| compound | symmetry | case | functional | heat of solution from its element [eV] |
|---|---|---|---|---|
| hafnium (Hf) | P6_3/mmc | dilute-limit Sc incorporation | ML-r²SCAN | 0.02 |